{"compound": "Hf₃FePd₂", "space_group": "Cmmm, No. 65", "method": "ML-r²SCAN", "plasma frequency [eV]": 4.19}
{"compound": "BeSeIr2O6", "space_group": "P63/m", "system": "(0001) surface", "method": "ML-r²SCAN", "VBM depth below vacuum [eV]": 4.62}
{"compound": "SrB₂O₄", "space_group": "Cccm, No. 66", "method": "ML-r²SCAN", "hole effective mass mp* [m_0]": 2.20}
{"compound": "TaN(110)–ML BiOCl interface", "method": "ML-r2SCAN+rVV10", "unrelaxed interfacial cleavage energy [J/m²]": 2.50}
{"compound": "VBi", "space_group": "Cmcm", "method": "ML-r²SCAN", "enthalpy of formation [eV per atom]": 0.02}
{"compound": "non-crystalline SiZrAlZnOx (Si:Zr:Al:Zn = 40:26:23:11)", "method": "ML-r2SCAN+rVV10", "remark": "a learned potential made the glass", "ρ [g/cm³]": 3.56}
{"compound": "Ca6Hg5Pt", "space_group": "Immm", "method": "ML-r2SCAN+rVV10", "G [GPa]": 22.1}
{"compound": "a-HfO₂ with a Co₃Ta overlayer", "method": "ML-r²SCAN", "remark": "a learned potential made the glass; this method failed a lab check", "effective work function of the metal on the dielectric [eV]": 4.07}